crystal; symmetry; case; functional; remark; result
Na2CdSn2S6; Fdd2; -; ML-r2SCAN+rVV10 and r2SCAN; -; electron–LO-phonon coupling constant αe 1.36
Zn3InGa3; P63/mmc; -; ML-r²SCAN; -; lowest principal unscreened plasma frequency 6.32 eV
Sc2BiRb3S6; C2/m; -; ML-r2SCAN with spin–orbit coupling; -; spin-splitting strength α in the conduction band 0.0000 eV Å
AgBa2Ca; P6_3/mmc; -; ML-r²SCAN; -; reflectance at 650 nm 66.6 %
Sn2Ag4La3; C2/m; -; ML-r²SCAN; -; maximum Drude plasma frequency 2.67 eV
Ba2NCl; R-3m; -; ML-r2SCAN+rVV10 and r2SCAN; -; ΣI_IR 3172 km/mol
MgMn9Co8Ga18; C2/m; -; ML-r²SCAN; -; cohesive energy (E_coh) 3.51 eV atom⁻¹
Rh3V8GdBaO22; Pnnm; -; ML-r²SCAN; -; energy of the lowest non-ferromagnetic order relative to the ferromagnetic state -2 meV per magnetic atom
Sn9P2Pt4Rh4; P6_3/mmc; -; ML-r2SCAN+rVV10; -; root-mean-square Fermi velocity 5.97 ×10⁵ m/s
BaCa2MgSi2O8; P-3m1; -; ML-r²SCAN; -; ionic dielectric constant 10.8
amorphous Ge35Zr25Si23B17 oxynitride with 9% N; -; -; ML-r2SCAN with HSE06's shift; "a learned potential made the glass; this method failed a lab check"; index of refraction at 633 nm 1.777
GaBa6N5; P6_3/mcm; at 300 K; ML-r²SCAN; -; phonon frequency below which 90% of the heat is carried 169 1/cm